These calculated values have been blurred a little, so none is exact.

For reference, the approximate r²SCAN with HSE06 band edges n-type Schottky barrier for GaP(110) contacted by CoSi (remark: this method failed a lab check: a barrier's change between two contacts on one III–V crystal; this method failed a lab check: a barrier's change between two nitrides or other such compounds on Si or Ge) is about 1.1 eV.
Approximate r²SCAN+rVV10 with HSE06 band edges | a film of AuZn(110) on AgInTe₂(110) (remark: this method failed a lab check: a barrier's change between two metals on one substrate) | n-type Schottky barrier | 0.0 eV
The n-type Schottky barrier that approximate r²SCAN+rVV10 with HSE06 band edges assigns to a film of β-W(111) on Sb₂Te₃(0001) (remark: this method failed a lab check: a barrier's change between two metals on one substrate) is about 0.5 eV.
The table lists the approximate r²SCAN+rVV10 with HSE06 band edges n-type Schottky barrier for a film of HfW₂(100) on MgS(100) (remark: this method failed a lab check: a barrier's change between two metals on one substrate) as about 0.9 eV.
For the n-type Schottky barrier for ZnO(101̄0) contacted by TiC (remark: this method failed its lab check), the approximate r²SCAN with HSE06 band edges value is -0.06 eV.
For GaN(0001) contacted by NbC (remark: this method failed its lab check), the approximate r²SCAN with HSE06 band edges n-type Schottky barrier is 1.6 eV.
Going by approximate r²SCAN with HSE06 band edges, the n-type Schottky barrier for GaN(0001) contacted by Tl (remark: this method failed its lab check) should be about 1.0 eV.
Going by approximate r²SCAN+rVV10 with HSE06 band edges, the n-type Schottky barrier for Fd-3m TiW(110) [bcc (110)] on R-3c LaAlO3(10-14) (remark: this method failed a lab check: a barrier's change between two metals on one substrate) should be about 0.67 eV.
The approximate r²SCAN+rVV10 with HSE06 band edges prediction for the n-type Schottky barrier of a film of Sn(100) on ThS₂(100) (remark: this method failed a lab check: a barrier's change between two metals on one substrate) is -0.57 eV.
For the n-type Schottky barrier for PtSi on Si(111) (remark: this method failed its lab check), the approximate r²SCAN with HSE06 band edges value is about 0.90 eV.
Based on approximate r²SCAN with HSE06 band edges, the n-type Schottky barrier for 6H-SiC(0001) contacted by HfAl₃ (remark: this method failed its lab check) is estimated at about 0.09 eV.
The approximate r²SCAN with HSE06 band edges n-type Schottky barrier for Cr2AlC on 4H-SiC(0001) (remark: this method failed its lab check) is 0.98 eV.
With approximate r²SCAN+rVV10 with HSE06 band edges, the n-type Schottky barrier for Ni(111) deposited on LaScO₃(001) is about 2.76 eV.
Property: n-type Schottky barrier; system: 4H-SiC(0001) contacted by Sc₃CoC₄ (remark: this method failed its lab check); approximate r²SCAN with HSE06 band edges value: about 1.10 eV.
Approximate r²SCAN with HSE06 band edges puts the n-type Schottky barrier for AlGaSb₂(001) contacted by Sc₅Pb₃ (remark: this method failed its lab check) at about 0.3 eV.
Approximate r²SCAN+rVV10 with HSE06 band edges puts the n-type Schottky barrier for a film of Al(100) on SrCuAs(101̄0) (remark: this method failed a lab check: a barrier's change between two metals on one substrate) at about 0.5 eV.
The approximate r²SCAN+rVV10 with HSE06 band edges value of the n-type Schottky barrier for a film of Ta₂N(101̄0) on AgYTe₂(001) (remark: this method failed a lab check: a barrier's change between two metals on one substrate) is 0.82 eV.
